Estimated by a model fitted to DFT

compound; system; functional; association energy for neutral defects (positive if bound) [eV]
4H-SiC; Zr_C-C_Si complex; surrogate hybrid DFT (HSE06); 1.97